Estimates, from a fitted model

# ML-estimated band gap [eV]; ML-estimated thermal conductivity [W m⁻¹ K⁻¹]
PdI1.8Br0.2O6: 1.54, 1.85
Ba3BN3: 1.73, 1.72
BaNa2Ge2Te6: 1.11, 0.52
Rb2SnBr5.42I0.58: 2.25, 0.468
Sm(AgN)3: 1.08, 3.44
Ni0.81Cd0.19O: 2.99, 9.0
K10Zn4Ge4O17: 4.42, 2.08
In0.96BCo0.04SnO4: 2.99, 2.11
Zn2.88Pt0.12N2: 1.35, 5.5
Eu5GeCl6Se4: 2.29, 1.09
Ag3NbS4: 2.44, 1.10
Ca0.9Sr0.1Mg2Sb2: 1.21, 3.78
Ca3GaAs3: 1.11, 1.81
Ca2HfZrO6: 5.44, 3.55
Mg0.97Mn1.881Ni0.099O4: 2.15, 5.1
BaTe0.4C1.6N2O2: 3.46, 1.72
NdSrAgSb2: 0.45, 1.31
AgCl0.95Br0.05 (Fm-3m): 3.14, 0.68
Zn1.007Te0.945Bi0.0025Sb0.0466: 2.03, 6.6
Eu2SiBr2O3: 2.72, 2.10
orthorhombic Bi2FeCoO6 (Pnma, no. 62): 2.03, 2.53
Tl2In2SiS6: 2.59, 0.61
CaAlZn2N3: 2.67, 3.86
RbAsPbO4: 3.89, 1.19
K2Ga3AgSe6: 1.94, 0.71
Lu2ZnS4: 2.75, 3.17
ErP2BiO8: 4.41, 2.09
Zn0.97Cd0.03SiP2: 2.17, 17.3
Fe7GeSe5I: 0.86, 2.00
RbBr3: 2.44, 0.451
Mg2GeS2.8O1.2: 3.84, 2.37
Li3GeB9O17: 6.34, 3.88